A fitted model's guesses for possibly hypothetical materials.

We ran ML-r2SCAN+rVV10 on Ag<sub>2</sub>Pd<sub>6</sub>Te<sub>9</sub> [P-62m] and found that its modulus of elasticity in shear is 17.1 GPa.

We ran ML-r2SCAN+rVV10 on a delafossite PtCoO<sub>2</sub> (01-12)/chalcopyrite AgGaTe<sub>2</sub> (101) stack (remark: this method failed a lab check) and found that its interfacial work of separation is 0.93 J/m2.

When In<sub>3</sub>AlS<sub>6</sub> [R3] is calculated with ML-DFT (r2SCAN), the m<sub>e</sub>* is 0.196 m0.

We ran ML-r2SCAN on a learned potential's paths on O vacancy (Vac<sub>O</sub>) diffusion in NbV<sub>2</sub>O<sub>7</sub> [Pa-3] (path: the easiest) and found that its E<sub>mig</sub> is 0.72 eV.

When a (001)-oriented surface of BaCd<sub>2</sub>Hg<sub>3</sub>O<sub>6</sub> [Cc] is calculated with ML-r2SCAN+rVV10, the surface energy γ is 0.67 J/m2.

We ran ML-DFT (r2SCAN) on the (110) surface of MgBe3S4 [I-42m] and found that its surface energy γ is 0.62 J/m2.

We ran ML-r2SCAN+rVV10 with HSE06 band edges on the rhombohedral BaTiF<sub>6</sub> (11-20)/cubic FeSi (110) heterointerface and found that its band offset VBM(BaTiF<sub>6</sub>) − VBM(FeSi) is -5.37 eV.

We ran ML-r2SCAN0 on BaB4F7 [C222] and found that its ε<sub>∞</sub> is 2.14.

When Cu2Si2As3P [C2] is calculated with ML-DFT (r2SCAN), the modulus of elasticity in shear is 21.7 GPa.

We ran ML-DFT (r2SCAN) on Sc<sub>8</sub>Al<sub>3</sub>In<sub>9</sub>Fe<sub>4</sub> [P3m1] and found that its Drude plasma energy ħΩ_p is 1.75 eV.

When a Li vacancy in Li<sub>3</sub>AlO<sub>3</sub> [R3] (Δμ at the growth limit of lowest defect ΔH<sub>f</sub>) is calculated with ML-r2SCAN with HSE06 band edges (remark: further charges may be stable), the formation energy with the Fermi level at midgap is 0.14 eV.

We ran ML-DFT (r2SCAN) on Mg in Ag at 550 K and found that its intergranular segregation free energy is -0.14 eV.

When Ba<sub>2</sub>PtAu<sub>3</sub>Sn<sub>4</sub> [R-3m] is calculated with ML-r2SCAN+rVV10, the Drude plasma energy ħΩ_p is 4.58 eV.

We ran ML-r2SCAN+rVV10 with HSE06 band edges on the hexagonal CuI (11-20)/tetragonal PrOCl (001) heterointerface (remark: 4f levels left out) and found that its band offset VBM(CuI) − VBM(PrOCl) is 2.48 eV.

When Ca<sub>4</sub>SnS<sub>5</sub> [I4] is calculated with ML-DFT (r2SCAN) (remark: without LO-TO splitting), the highest phonon wavenumber at q = 0 (without LO–TO splitting) is 258 cm⁻¹.

When Pt<sub>5</sub>Cu<sub>3</sub>Mn [P-3m1] is calculated with ML-DFT (r2SCAN), the bulk elastic modulus is 214 GPa.

When a (102)-oriented surface of Fe<sub>2</sub>TcIn [P4/nmm] is calculated with ML-DFT (r2SCAN), the workfunction is 4.45 eV.

We ran ML-hybrid DFT (HSE06) on Sc<sub>5</sub>NiPtRh<sub>2</sub>Pb<sub>3</sub> [P4/mmm] and found that its estimated VBM–CBM gap is 0.00 eV.

We ran ML-DFT (r2SCAN) on the (110) surface of AuGe2S2 [C2/m] and found that its surface energy γ is 0.24 J/m2.

We ran ML-r2SCAN+rVV10 on a-Al<sub>24.5</sub>Hf<sub>12.7</sub>Si<sub>5.1</sub>O<sub>28.9</sub>N<sub>28.9</sub> (remark: a learned potential made the glass) and found that its elastic modulus is 176 GPa.

We ran ML-HSE06 with spin–orbit coupling on an In<sub>0.3125</sub>Al<sub>0.6875</sub>As<sub>0.1875</sub>Sb<sub>0.8125</sub>/CdMgSe (Cd fraction 0.75) heterostructure, strained to CdS<sub>0.5625</sub>Se<sub>0.4375</sub> (001) (remark: this method failed a lab check) and found that its band offset VBM(In<sub>0.3125</sub>Al<sub>0.6875</sub>As<sub>0.1875</sub>Sb<sub>0.8125</sub>) − VBM(Cd<sub>0.75</sub>Mg<sub>0.25</sub>Se) is 1.54 eV.

We ran ML-DFT (r2SCAN) on a W<sub>3</sub>Tc/amorphous HfO<sub>2</sub> gate stack (remark: a learned potential made the glass) and found that its unrelaxed interfacial separation energy per unit area is 2.86 J/m2.

When ScB2 on AlGaN2(0001) is calculated with ML-r2SCAN with HSE06 band edges (remark: this method failed a lab check), the E<sub>c</sub> − E<sub>F</sub> at the interface is 2.08 eV.

We ran ML-DFT (r2SCAN) on a-Te<sub>28.7</sub>Ge<sub>4.7</sub>O<sub>66.7</sub> (remark: a learned potential made the glass) and found that its zero-frequency dielectric constant is 20.4.

We ran ML-DFT (r2SCAN) on the (131) surface of Fe2Rh6Pd [C2/m] and found that its surface energy γ is 2.09 J/m2.

We ran ML-r2SCAN+rVV10 on I41/a SrZnF4(001) on Pbca HfO2(010) (remark: this method failed a lab check) and found that its interfacial work of separation is 2.17 J/m2.

When CoGe [P-62m] is calculated with ML-DFT (r2SCAN) (remark: without LO-TO splitting), the highest phonon wavenumber at q = 0 (without LO–TO splitting) is 326 cm⁻¹.

When a β-(Al<sub>0.125</sub>Ga<sub>0.875</sub>)<sub>2</sub>O<sub>3</sub>/β-Al<sub>1.25</sub>In<sub>0.25</sub>Ga<sub>0.5</sub>O<sub>3</sub> heterostructure, strained to β-Al<sub>1.5</sub>In<sub>0.5</sub>O<sub>3</sub> (−201) is calculated with an ML model of a dielectric-dependent hybrid with spin–orbit coupling (remark: this method failed a lab check), the band offset VBM(β-Al<sub>0.25</sub>Ga<sub>1.75</sub>O<sub>3</sub>) − VBM(β-Al<sub>1.25</sub>In<sub>0.25</sub>Ga<sub>0.5</sub>O<sub>3</sub>) is 0.11 eV.

We ran ML-r2SCAN+rVV10 on CdPSe<sub>3</sub> (2L) (remark: this method failed a lab check) and found that its work of adhesion is 0.249 J/m2.

When a (011)-oriented surface of FeO<sub>3</sub> [I222] is calculated with ML-r2SCAN+U, the ionisation energy is 7.53 eV.

When Y<sub>3</sub>LuO<sub>6</sub> [Cmc2<sub>1</sub>] is calculated with ML-DFT (r2SCAN), the effective mass (holes) is 2.48 m0.

When Sr2MnUO6 [P21/c] is calculated with ML-r2SCAN+U (remark: without LO-TO splitting), the highest phonon wavenumber at q = 0 (without LO–TO splitting) is 697 cm⁻¹.